Machine-learning estimates, not calculations

Within estimated DFT-HSE06, the (N_O + Cu_i) complex in polar orthorhombic HfO2 in #29 is found to have a binding energy (positive if they attract) (Fermi level at the host's own trapped hole's level) of -2.48 eV. The (Si_N + Cu_i) complex in Ga1 N1 was studied in ML-estimated DFT-HSE06, where its binding energy (positive if they attract) (between neutral defects) equals 2.93 eV. Within ML-predicted DFT-HSE06, the (K_i + O_i) complex in m-ZrO2 is found to have a binding energy (positive if they attract) (K_i(+1) + O_i(-2) → K_i–O_i(-1)) of 0.87 eV. Vanadium (V, which isn't a vacancy) on Si's site next to interstitial Li in 4H-SiC in P63mc was studied in estimated DFT-HSE06 (remark: shallow levels aren't counted), where its transition level below conduction band (+2/+1) equals 2.51 eV. Within ML-DFT-HSE06, the (Y_Al + Fe_i) complex in corundum (Al2O3) is found to have a binding energy (positive if they attract) (Y_Al(0) + Fe_i(0) → Y_Al–Fe_i(0)) of 0.38 eV.